Machine-learning estimates, not calculations

estimated r²SCAN+rVV10 gives rhombohedral LiPb(011̄2) on a monoclinic MoO₂(100) substrate a work of separation per unit area of 1.49 J m-2.
estimated r²SCAN+rVV10 gives tetragonal Co₂B(101) on a β-PbF₂(110) substrate (remark: this method failed a lab check: work of separation) a work of separation per unit area of 1.01 J m-2.
estimated r²SCAN+rVV10 predicts that Re(0001) on TaN-ended TaN(10−11) (tungsten carbide structure) (remark: this method has passed no lab check, and failed one on pairs that react) has an interface separation energy of 4.07 J m-2.
estimated r²SCAN+rVV10 gives bcc Cr(110) on a fcc Pt(100) substrate a work of separation per unit area of 5.77 J m-2.
estimated r²SCAN+rVV10 predicts that Fm-3m Tl2PtCl6(110) on P42/mnm SnO2(110) has a work of separation per unit area of 0.47 J m-2.
estimated r²SCAN+rVV10 gives fcc Au(100) on a cubic Y₃Al₅O₁₂(110) substrate (remark: this method failed a lab check: work of separation) a work of separation per unit area of 1.2 J m-2.
estimated r²SCAN+rVV10 predicts that TiSi₂(111) (Fddd) on a fcc Al(110) substrate has a work of separation per unit area of 2.08 J m-2.
estimated r²SCAN+rVV10 predicts that orthorhombic PdGe(011) on a hexagonal InN(101̄0) substrate (remark: this method failed a lab check: work of separation) has a work of separation per unit area of 2.43 J m-2.
estimated r²SCAN+rVV10 gives hexagonal MgB₂(101̄1) on a hexagonal ZrNi₃(0001) substrate a work of separation per unit area of 3.61 J m-2.
estimated r²SCAN+rVV10 gives fcc Ag(110) on a brownmillerite-type Ca₂Al₂O₅(010) substrate (remark: this method failed a lab check: work of separation) a work of separation per unit area of 1.02 J m-2.
estimated r²SCAN+rVV10 gives body-centered tetragonal In(101) on an orthorhombic LaCrO₃(110) substrate (remark: this method failed a lab check: work of separation) a work of separation per unit area of 0.99 J m-2.
estimated r²SCAN+rVV10 predicts that hexagonal WC(112̄0) on a tetragonal V₃B₂(100) substrate has a work of separation per unit area of 5.16 J m-2.
estimated r²SCAN+rVV10 predicts that β-Ta₂N(0001) on a hexagonal Ta₅N₆(0001) substrate has a work of separation per unit area of 3.66 J m-2.
estimated r²SCAN+rVV10 gives the Ni(001)/Co2Si-structured Ni₂Si(100) interface (remark: this method has passed no lab check, and failed one on pairs that react) an interface separation energy of 4.35 J m-2.
estimated r²SCAN+rVV10 gives hexagonal C(0001) on a bcc V(100) substrate a work of separation per unit area of 2 J m-2.
estimated r²SCAN+rVV10 gives cubic Co₂MnGa(110) on a tetragonal CuInS₂(101) substrate (remark: this method failed a lab check: work of separation) a work of separation per unit area of 1.73 J m-2.